An interstitial H atom (H_{i}) in Ge8 S1 Zn1 [No. 44] was studied in an ML model of the study of a defect (r²SCAN+rVV10, against HSE06's band edges) (remark: further charges may be stable), where its defect formation energy at mid-gap under the most favorable growth conditions equals 1.72 eV.
Within ML-r²SCAN with HSE06 band edges, an interstitial H atom (H_{i}) in Ca3 O12 Te2 Zn3 [No. 230] (in the growth limit that most favours this defect) (remark: further charges may be stable) is found to have a formation energy with the Fermi level at midgap of 0.28 eV.
Substitutional N on the As site (N_{As}) in As1 Be1 P1 Sn1 [No. 24] (in the growth limit that most favours this defect) was studied in ML-r²SCAN with HSE06 band edges (remark: further charges may be stable), where its formation energy with the Fermi level at midgap equals 2.63 eV.
Ag vacancy in CsRb2Ag2GaS4 [P21/c] (in the growth that favours it most) was studied in ML-r²SCAN+rVV10 with HSE06 band edges (remark: further charges may be stable), where its formation energy with the Fermi level at midgap equals 0.16 eV.
Substitutional La on the Er site (La_{Er}) in Er1 Na1 O2 [No. 15] (in the growth limit that most favours this defect) was studied in ML-r²SCAN with HSE06 band edges (remark: further charges may be stable), where its formation energy with the Fermi level at midgap equals 0.53 eV.
Substitutional La on the Zn site (La_{Zn}) in Ruddlesden-Popper K3Zn2F7 (in the growth limit that most favours this defect) was studied in ML-r²SCAN with HSE06 band edges (remark: further charges may be stable), where its formation energy with the Fermi level at midgap equals 1.08 eV.
Within ML-r²SCAN with HSE06 band edges, substitutional In on the Mg site (In_{Mg}) in Mg2 N3 V1 [No. 36] (in the growth limit that most favours this defect) (remark: further charges may be stable) is found to have a formation energy with the Fermi level at midgap of 0.06 eV.
Ca on Ta's site in Ca2AgTaO6 [P21/m] (in the growth that favours it most) was studied in ML-r²SCAN with HSE06 band edges (remark: further charges may be stable), where its formation energy with the Fermi level at midgap equals 3.31 eV.
Within ML-r²SCAN+rVV10 with HSE06 band edges, substitutional N on the S site (N_{S}) in ordered SiSe0.5S1.5 [No. 8] (in the growth limit that most favours this defect) (remark: further charges may be stable) is found to have a formation energy with the Fermi level at midgap of 2.29 eV.
Within an ML model of the study of a defect (r²SCAN, against HSE06's band edges), Ta on Al's site in Al2Se3 [P61] (remark: further charges may be stable) is found to have a defect formation energy at mid-gap under the most favorable growth conditions of 1.81 eV.
F on O's site in Ca4LaO(GaO3)3 [Cm] (in the growth that favours it most) was studied in ML-r²SCAN with HSE06 band edges (remark: further charges may be stable), where its formation energy with the Fermi level at midgap equals -0.10 eV.
Within an ML model of the study of a defect (r²SCAN, against HSE06's band edges, with one trapped carrier's self-interaction removed), an interstitial H atom (H_{i}) in Ba4 O10 Si3 [No. 42] (remark: further charges may be stable) is found to have a defect formation energy at mid-gap under the most favorable growth conditions of 0.89 eV.